Sr5Cu2O8 (I4/mmm)
functional: ML-r2SCAN with spin–orbit coupling
valence-band spin-splitting constant: 0.0000 eV Å

Ca3In2Si3S12 (Ia-3d)
functional: ML-r2SCAN with spin–orbit coupling
valence-band spin-splitting constant: 0.0000 eV Å

monoclinic C17H17N3Zn (No. 15)
functional: ML-r2SCAN with spin–orbit coupling
valence-band spin-splitting constant: 0.0000 eV Å

tetragonal K2InCl4F (No. 123)
functional: ML-r2SCAN with spin–orbit coupling
valence-band spin-splitting constant: 0.0000 eV Å

BaCaCr2O8 (C2/c)
functional: ML-r2SCAN with spin–orbit coupling
valence-band spin-splitting constant: 0.0000 eV Å

orthorhombic Ba3SiS (No. 62)
functional: ML-r2SCAN with spin–orbit coupling
valence-band spin-splitting constant: 0.0000 eV Å

monoclinic BiScSiO5 (No. 15)
functional: ML-r2SCAN with spin–orbit coupling
valence-band spin-splitting constant: 0.0000 eV Å

CsLiZrBr6 (C2/m)
functional: ML-r2SCAN with spin–orbit coupling
valence-band spin-splitting constant: 0.0000 eV Å

orthorhombic SrPt3O6 (No. 65)
functional: ML-r2SCAN with spin–orbit coupling
valence-band spin-splitting constant: 0.0000 eV Å

tetragonal Ba3ZnON2 (No. 123)
functional: ML-r2SCAN with spin–orbit coupling
valence-band spin-splitting constant: 0.0000 eV Å

monoclinic SrHf2O5 (No. 12)
functional: ML-r2SCAN with spin–orbit coupling
valence-band spin-splitting constant: 0.0000 eV Å

rhombohedral ZnHf(BO3)2 (No. 148)
functional: ML-r2SCAN with spin–orbit coupling
valence-band spin-splitting constant: 0.0000 eV Å

trigonal Ba3Po2S (No. 164)
functional: ML-r2SCAN with spin–orbit coupling
valence-band spin-splitting constant: 0.0000 eV Å

triclinic CaBi6V4O20 (No. 2)
functional: ML-r2SCAN with spin–orbit coupling
valence-band spin-splitting constant: 0.0000 eV Å

NaP4N7 (Pnma)
functional: ML-r2SCAN with spin–orbit coupling
valence-band spin-splitting constant: 0.0000 eV Å

orthorhombic Na2PdO2 (No. 71)
functional: ML-r2SCAN with spin–orbit coupling
valence-band spin-splitting constant: 0.0000 eV Å

monoclinic Ca3Ta5Zn2Sb5O30 (No. 8)
functional: ML-r2SCAN with spin–orbit coupling
valence-band spin-splitting constant: 0.0729 eV Å

monoclinic Ba2CeThO6 (No. 14)
functional: ML-r2SCAN with spin–orbit coupling
valence-band spin-splitting constant: 0.0000 eV Å

O3P4Se3Cl3 (Pnma)
functional: ML-r2SCAN with spin–orbit coupling
valence-band spin-splitting constant: 0.0000 eV Å

trigonal K3Ba2CuF9 (No. 164)
functional: ML-r2SCAN with spin–orbit coupling
valence-band spin-splitting constant: 0.0000 eV Å

monoclinic Cs2AgMg2Br7 (No. 14)
functional: ML-r2SCAN with spin–orbit coupling
valence-band spin-splitting constant: 0.0000 eV Å

Pb5SrSe6 (C2/m)
functional: ML-r2SCAN with spin–orbit coupling
valence-band spin-splitting constant: 0.0000 eV Å

Cs2PdSeO6 (P-3m1)
functional: ML-r2SCAN with spin–orbit coupling
valence-band spin-splitting constant: 0.0000 eV Å

Ti4GeP6S12O12 (P-421c)
functional: ML-r2SCAN with spin–orbit coupling
valence-band spin-splitting constant: 0.0241 eV Å

monoclinic Na5IBr4 (No. 12)
functional: ML-r2SCAN with spin–orbit coupling
valence-band spin-splitting constant: 0.0000 eV Å

orthorhombic KPbP3O9 (No. 57)
functional: ML-r2SCAN with spin–orbit coupling
valence-band spin-splitting constant: 0.0000 eV Å

CaAg2SnSe4 (Pmn21)
functional: ML-r2SCAN with spin–orbit coupling
valence-band spin-splitting constant: 0.1233 eV Å

ZrSeF2 (P-1)
functional: ML-r2SCAN with spin–orbit coupling
valence-band spin-splitting constant: 0.0000 eV Å

monoclinic C13H16BTaO2 (No. 15)
functional: ML-r2SCAN with spin–orbit coupling
valence-band spin-splitting constant: 0.0000 eV Å

rhombohedral Li10Re3BiC2O18 (No. 148)
functional: ML-r2SCAN with spin–orbit coupling
valence-band spin-splitting constant: 0.0000 eV Å

tetragonal FrTl2TaS4 (No. 121)
functional: ML-r2SCAN with spin–orbit coupling
valence-band spin-splitting constant: 0.1471 eV Å

rhombohedral Na8OBr3Cl3 (No. 166)
functional: ML-r2SCAN with spin–orbit coupling
valence-band spin-splitting constant: 0.0000 eV Å